Compound, Space group, System, Theory, Remark, Result
monoclinic Ba3Al12In4Sn8, "C2/c, no. 15", (3 1 -1) surface, ML-r²SCAN, -, electron work function 3.8 eV
tetragonal Ca4Mn3V3O15, "I4/mmm, no. 139", -, ML-r²SCAN, -, G 65 GPa
Pd2ZnIn, P4/mmm, -, ML-r²SCAN, -, ωp 7.6 eV
amorphous 43.6Ta2O5-27.4Bi2O3-29.1TiO2 (mol%), -, -, ML-r2SCAN+rVV10, a learned potential made the glass, density 7.6 g/cc